Machine-learning estimates, not calculations

zinc-blende GaAs, Y occupying one Ga site in the first coordination shell of Ti substituting for Ga; ML-HSE06 (remark: shallow levels aren't counted); transition level above valence band (+1/0) 0.72 eV
bixbyite In2O3 in Ia-3, interstitial H next to interstitial Ni; ML-estimated HSE06 (remark: shallow levels aren't counted); ε(+2/+1) above the valence band maximum 1.91 eV
hexagonal La2O3 in P-3m1, V_O-Fe_i pair; ML-predicted HSE06 (remark: shallow levels aren't counted); 0/-2 ionization level above the VBM 4.83 eV
α-quartz SiO2, Mg on Si's site next to Re on Si's site; ML-HSE06 (remark: shallow levels aren't counted); ε(-1/-2) − E_V 6.28 eV
bulk 2H-MoS2, single Si atom replacing S immediately neighbouring B on the Mo sublattice; ML-estimated HSE06 (remark: shallow levels aren't counted); E(-2/-3) − E_VBM 1.4 eV
wurtzite ZnO in P63mc, nearest-neighbour pair of C at a site normally held by Zn and Sn on the Zn sublattice; ML-predicted HSE06 (remark: shallow levels aren't counted); transition level above valence band (+4/+2) 1.23 eV
zinc-blende SiGe in F-43m, interstitial H next to interstitial Na, an ordered alloy; ML-HSE06 (remark: shallow levels aren't counted); E(+2/0) − E_VBM 0.03 eV
β-Si3N4, first-neighbour pair formed by Ga on the Si sublattice and interstitial Na; ML-estimated HSE06 (remark: shallow levels aren't counted); 0/-2 level relative to the VBM 5.25 eV
β-Ga2O3, As on O's site next to Li on Ga's site; ML-estimated HSE06 (remark: shallow levels aren't counted); E(-1/-2) − E_VBM 3.41 eV
wurtzite BeO, Hf replacing a Be atom paired with Mg on the Be site; surrogate HSE06 (remark: shallow levels aren't counted); transition level above valence band (+1/0) 6.46 eV
rock-salt MgO, 1NN complex of an interstitial Ni atom with the Zn_Mg substitutional defect; ML-HSE06 (remark: shallow levels aren't counted); position of the -1/-2 level above the VBM 6.53 eV
cubic Y2O3, C on the Y sublattice adjacent to one Zr atom in place of a host Y atom; surrogate HSE06 (remark: shallow levels aren't counted); -2/-3 thermodynamic level (from VBM) 4.96 eV
ferroelectric orthorhombic HfO2, F_O-Sn_Hf pair; ML-predicted HSE06 (remark: shallow levels aren't counted); +1/-1 level relative to the VBM 4.32 eV
wurtzite AlN in P63mc, one Zn atom in place of a host Al atom paired with the Sr_Al substitutional defect at nearest-neighbour distance; ML-predicted HSE06 (remark: shallow levels aren't counted); 0/-1 level relative to the VBM 1.14 eV
HfZrO4 in Pc, Al on the Zr sublattice next to Be on the Hf sublattice, an ordered alloy; ML-estimated HSE06 (remark: shallow levels aren't counted); 0/-1 thermodynamic level (from VBM) 1.3 eV
α-Al2O3 in R-3c, Mn_i interstitial beside S at an O site; ML-HSE06 (remark: shallow levels aren't counted); location of ε(+2/+1) above the valence band edge 3.53 eV
4H-SiC, Cl_i-N_i pair; surrogate HSE06 (remark: shallow levels aren't counted); transition level above valence band (+2/+1) 0.76 eV
fluorite CaF2, nearest-neighbour configuration of H at an interstitial site and O at an interstitial site; ML-predicted HSE06 (remark: shallow levels aren't counted); energy of the -1/-3 transition above the valence band top 7.64 eV
antiferrodistortive SrTiO3, complex of a niobium atom occupying a strontium site and interstitial nitrogen; ML-HSE06 (remark: shallow levels aren't counted); position of the +1/0 level above the VBM 2.89 eV
monoclinic ZrO2 in P21/c, Ni at an interstitial site in the first coordination shell of one Si atom in place of a host Zr atom; ML-predicted HSE06 (remark: shallow levels aren't counted); +3/+2 thermodynamic level (from VBM) 1.07 eV
hafnon (HfSiO4), Al on the Si site paired with Fe substituting for Si; estimated HSE06 (remark: shallow levels aren't counted); E(+2/+1) − E_VBM 0.06 eV
wurtzite GaN in P63mc, Ag on Ga's site next to interstitial Cr; ML-HSE06 (remark: shallow levels aren't counted); 0/-1 thermodynamic level (from VBM) 2.83 eV
diamond cubic Si in Fd-3m, nearest-neighbour configuration of interstitial Cu and a single Au atom replacing Si; ML-estimated HSE06 (remark: shallow levels aren't counted); transition level above valence band (0/-1) 0.74 eV
quartz-type GeO2, Cr_i-Li_i pair; ML-HSE06 (remark: shallow levels aren't counted); (0/-1) level measured from the valence band maximum 5.19 eV